Machine-learning estimates, not calculations

{"compound": "HfO2", "system": "N_i, q = +3, monoclinic", "method": "surrogate HSE06", "hopping barrier for long-range diffusion [eV]": 1.96}
{"compound": "ZrO2", "system": "Ga_Zr bound to a nearest-neighbour Zr vacancy in the -5 charge state, tetragonal", "method": "estimated r2SCAN", "kinetic barrier to long-range diffusion [eV]": 2.43}
{"compound": "SiC", "space_group": "F-43m", "system": "diffusing O interstitials, q = +2, 3C", "method": "ML-predicted r2SCAN", "hopping barrier for long-range diffusion [eV]": 3.59}